Machine-learning estimates, not calculations

We ran ML-r2SCAN+rVV10 on YB12(110) deposited on Nb2O5(100) (remark: this method failed a lab check: work of separation) and found that its work of interfacial separation is 2.1 J m-2.
We ran ML-r2SCAN+rVV10 on TmAu(110) deposited on PtAl(100) and found that its work of interfacial separation is 2.8 J m-2.